Estimates for ideal, clean interfaces

P63/mmc Ta2GaC(0001) on P63/mmc Mg(0001)
functional: ML-r2SCAN+rVV10
work of separation: 3.43 J/m²

film of orthorhombic FeAl$_{3}$Si$_{2}$ (001) on monoclinic TiO (20$\bar{1}$)
functional: ML-r2SCAN+rVV10
work of separation: 2.08 J/m²

film of tetragonal Hf$_{2}$Si (101) on B2 TiTc (100)
functional: ML-r2SCAN+rVV10
work of separation: 4.78 J/m²

Pt(001) on BeAl2O4(100) (olivine structure)
functional: ML-r2SCAN+rVV10
remark: this method failed a lab check: a work of adhesion's change between two substrates
work of separation: 1.85 J/m²

film of cubic Mo$_{3}$Si (110) on tetragonal MoO$_{2}$ (100)
functional: ML-r2SCAN+rVV10
work of separation: 2.82 J/m²

R-3m NaN3(11-20) on P63/mmc InGaO3(0001)
functional: ML-r2SCAN+rVV10
work of separation: 0.53 J/m²

film of cubic Nb$_{3}$Al$_{2}$C (110) on rhombohedral RbYS$_{2}$ (0001)
functional: ML-r2SCAN+rVV10
remark: this method failed a lab check: work of separation
work of separation: 0.38 J/m²

film of cubic KHgF$_{3}$ (100) on A-type Nd$_{2}$O$_{3}$ (0001)
functional: ML-r2SCAN+rVV10
work of separation: 2.02 J/m²

Ru (0001)/MgF$_{2}$ (101) (rutile type) interface
functional: ML-r2SCAN+rVV10
remark: this method failed a lab check: a work of adhesion's change between two substrates
work of separation: 0.71 J/m²

film of cubic SnF$_{3}$ (110) on monoclinic BaBiO$_{3}$ (10$\bar{1}$)
functional: ML-r2SCAN+rVV10
work of separation: 1.61 J/m²

film of tetragonal FePd (101) on L21 Co$_{2}$FeAl (111)
functional: ML-r2SCAN+rVV10
work of separation: 3.88 J/m²

P4/mmm CoPt(001) on Pnma TiSi(210)
functional: ML-r2SCAN+rVV10
work of separation: 4.17 J/m²